Machine-learning estimates, not calculations

With estimated r2SCAN+rVV10, we obtain for HfH2(101) covered by CrB(111) a work of separation of 3.27 J/m². Calculations on Sr2TiO4(001) covered by ZnAl2O4(100) with estimated r2SCAN+rVV10 yield a work of separation of 1.8 J/m². Calculations on Hf(0001) on MoN(0001) (δ-MoN structure) with estimated r2SCAN+rVV10 (remark: this method has passed no lab check, and failed one on pairs that react) yield a work of separation of 5.37 J/m². With estimated r2SCAN+rVV10, we obtain for Ca2Ta2O7(100) covered by Nb(100) (remark: this method failed a lab check: work of separation) a work of separation of 1.63 J/m².